Surrogate-model predictions

| Compound | Method | Remark | Work of separation [J/m²] |
|---|---|---|---|
| cubic YIr₂(110) on top of tetragonal CuGaS₂(110) | ML-predicted r²SCAN+rVV10 | this method failed a lab check: work of separation | 2.31 |
| C2/m Ni3Sn4(20-1) on Fm-3m Au(111) | ML-predicted r²SCAN+rVV10 | - | 2.08 |